Crystal  Method  Remark  ρ [g cm⁻³]
amorphous Ti78Mg22 oxide  ML-r²SCAN+rVV10  a learned potential made the glass  3.8
Fe0.57B0.24Sc0.19 metallic glass  ML-r2SCAN meta-GGA  a learned potential made the glass  5.8